# Estimates from a network trained on simulations for real and hypothetical materials

Im-3m Li(110) on P-4m2 CdZnTe2(001) [zincblende (100)] by ML-r²SCAN+rVV10 → shortest film–substrate distance 2.58 Å